CrTiTaO6 (P-42_1m, #113) by ML-r2SCAN shifted to the HSE06 gap => constringence 21
Sr2InPO6 (Fm-3m, #225) by ML-r2SCAN shifted to the HSE06 gap => constringence 50
Rb2LiAmCl6 (Fm-3m, #225) by ML-r2SCAN+rVV10 shifted to the HSE06 gap => constringence 37
Cd2Fe2O5 (Pbam, #55) by ML-r2SCAN+U shifted to the HSE06 gap => constringence 13
KLi3Cr2O8 (P-3m1) by ML-r2SCAN shifted to the HSE06 gap => constringence 17
LiCe(SO4)2 (P1, #1) by ML-r2SCAN+U shifted to the HSE06 gap => constringence 91
Cs2Rb9NaYSc3Br24 (Fm-3m, #225) by ML-r2SCAN+rVV10 shifted to the HSE06 gap => constringence 27
RbTiSbH2Se2O8 (P1, #1) by ML-r2SCAN shifted to the HSE06 gap => constringence 26
FrRb3Te2O4F8 (Fmm2, #42) by ML-r2SCAN shifted to the HSE06 gap => constringence 55
LaYbSi4F22 (Fddd) by ML-r2SCAN+U shifted to the HSE06 gap => constringence 130
RbClO4 (I41/a) by ML-r2SCAN shifted to the HSE06 gap => constringence 81
Se10H9ClO5 (P-1, #2) by ML-r2SCAN+rVV10 shifted to the HSE06 gap => constringence 10